{"compound": "Mo(110) on Y-ended YB2(11−21) (aluminium diboride structure)", "method": "ML-r2SCAN+rVV10", "remark": "this method failed a lab check", "work of separation [J/m²]": 3.1}
{"compound": "Re(0001) on top of Ti-ended Mn5Si3-structured Ti5Si3(10−11)", "method": "ML-r2SCAN+rVV10", "remark": "this method failed a lab check", "work of separation [J/m²]": 4.4}
{"compound": "Ni(001) on top of B-ended aluminium diboride-structured ScB2(11−21)", "method": "ML-r2SCAN+rVV10", "remark": "this method failed a lab check", "work of separation [J/m²]": 4.9}
{"compound": "NiAl(110) on top of B-ended aluminium diboride-structured HfB2(0001)", "method": "ML-r2SCAN+rVV10", "remark": "this method failed a lab check", "work of separation [J/m²]": 4.1}
{"compound": "Pb(001) on top of M′-fergusonite-structured YTaO4(010)", "method": "ML-r2SCAN+rVV10", "remark": "this method failed a lab check", "work of separation [J/m²]": 0.3}
{"compound": "Os(0001) on top of fluorite-structured SrF2(111)", "method": "ML-r2SCAN+rVV10", "remark": "this method failed a lab check", "work of separation [J/m²]": 0.6}
{"compound": "AgMg(110) on top of berlinite-structured GaPO4(01−12)", "method": "ML-r2SCAN+rVV10", "remark": "this method failed a lab check", "work of separation [J/m²]": 1.3}
{"compound": "Au(111) on top of Al-ended 211 MAX-structured Nb2AlC(0001)", "method": "ML-r2SCAN+rVV10", "remark": "this method failed a lab check", "work of separation [J/m²]": 3.3}
{"compound": "Rh(111) on Li2O(111) (antifluorite structure)", "method": "ML-r2SCAN+rVV10", "remark": "this method failed a lab check", "work of separation [J/m²]": 0.8}
{"compound": "Mg(0001) on top of Si-ended 312 MAX-structured Ti3SiC2(0001)", "method": "ML-r2SCAN+rVV10", "remark": "this method failed a lab check", "work of separation [J/m²]": 2.2}
{"compound": "Bi(0001) on top of TiSi2(001) (C54 type)", "method": "ML-r2SCAN+rVV10", "remark": "this method failed a lab check", "work of separation [J/m²]": 0.9}
{"compound": "Ce(111) on CoSi(110) (FeSi structure)", "method": "ML-r2SCAN+rVV10", "remark": "this method failed a lab check", "work of separation [J/m²]": 3.3}
{"compound": "Au(111) on ZrC(001) (rock salt structure)", "method": "ML-r2SCAN+rVV10", "remark": "this method failed a lab check", "work of separation [J/m²]": 2.0}
{"compound": "Mo(110) on top of fluorite-structured CoSi2(111)", "method": "ML-r2SCAN+rVV10", "remark": "this method failed a lab check", "work of separation [J/m²]": 4.5}
{"compound": "Cr(110) on top of zircon-structured YPO4(100)", "method": "ML-r2SCAN+rVV10", "remark": "this method failed a lab check", "work of separation [J/m²]": 1.1}
{"compound": "Cu3Au(111) on top of Ga-ended 211 MAX-structured Ti2GaC(0001)", "method": "ML-r2SCAN+rVV10", "remark": "this method failed a lab check", "work of separation [J/m²]": 2.9}
{"compound": "Ni(111) on top of B-ended rhenium diboride-structured ReB2(0001)", "method": "ML-r2SCAN+rVV10", "remark": "this method failed a lab check", "work of separation [J/m²]": 3.8}
{"compound": "Pb(111) on IrO2(101) (rutile structure)", "method": "ML-r2SCAN+rVV10", "remark": "this method failed a lab check", "work of separation [J/m²]": 1.6}
{"compound": "NiAl(110) on top of tungsten carbide-structured MoC(10−10)", "method": "ML-r2SCAN+rVV10", "remark": "this method failed a lab check", "work of separation [J/m²]": 3.9}
{"compound": "Ag(001) on top of K-ended cubic perovskite-structured KMgF3(001)", "method": "ML-r2SCAN+rVV10", "remark": "this method failed a lab check", "work of separation [J/m²]": 0.3}
{"compound": "Sn(100) on top of S-ended 211 MAX-structured Ti2SC(0001)", "method": "ML-r2SCAN+rVV10", "remark": "this method failed a lab check", "work of separation [J/m²]": 1.1}
{"compound": "Sn(100) on CaCO3(10−14) (calcite structure)", "method": "ML-r2SCAN+rVV10", "remark": "this method failed a lab check", "work of separation [J/m²]": 0.4}
{"compound": "Cu(111) on top of rutile-structured MgF2(100)", "method": "ML-r2SCAN+rVV10", "remark": "this method failed a lab check", "work of separation [J/m²]": 0.3}
{"compound": "Cu3Au(111) on top of anti-CdI2-structured Nb2C(01−12)", "method": "ML-r2SCAN+rVV10", "remark": "this method failed a lab check", "work of separation [J/m²]": 3.2}
{"compound": "Mo(110) on top of C40-structured VSi2(11−21)", "method": "ML-r2SCAN+rVV10", "remark": "this method failed a lab check", "work of separation [J/m²]": 4.6}
{"compound": "Pb(111) on top of FeSi-structured CoSi(110)", "method": "ML-r2SCAN+rVV10", "remark": "this method failed a lab check", "work of separation [J/m²]": 1.3}
{"compound": "La(111) on N-ended TaN(10−12) (tungsten carbide structure)", "method": "ML-r2SCAN+rVV10", "remark": "this method failed a lab check", "work of separation [J/m²]": 3.0}
{"compound": "Pt3Sn(111) on top of Al-ended 211 MAX-structured V2AlC(0001)", "method": "ML-r2SCAN+rVV10", "remark": "this method failed a lab check", "work of separation [J/m²]": 3.6}
{"compound": "Na(110) on top of CrB-structured NbB(010)", "method": "ML-r2SCAN+rVV10", "remark": "this method failed a lab check", "work of separation [J/m²]": 1.2}
{"compound": "Bi(0001) on top of B-ended aluminium diboride-structured TiB2(0001)", "method": "ML-r2SCAN+rVV10", "remark": "this method failed a lab check", "work of separation [J/m²]": 1.5}
{"compound": "Fe(110) on top of wurtzite-structured BeO(10−10)", "method": "ML-r2SCAN+rVV10", "remark": "this method failed a lab check", "work of separation [J/m²]": 1.1}
{"compound": "Al3Sc(111) on top of wurtzite-structured ZnO(11−20)", "method": "ML-r2SCAN+rVV10", "remark": "this method failed a lab check", "work of separation [J/m²]": 1.8}